Properties predicted by machine learning for real and hypothetical materials (not simulated directly)

Crystal & Method & Remark & Electron barrier [eV] \\
\hline
WB on Si(001) & ML-r²SCAN with HSE06 band edges & this method failed a lab check & 0.58 \\